Estimates for ideal, clean interfaces

crystal; functional; work per unit area to separate the interface into two free surfaces [J m-2]
orthorhombic BaZnF4(010)/cubic BAs(110) interface; ML-r²SCAN+rVV10; 0.4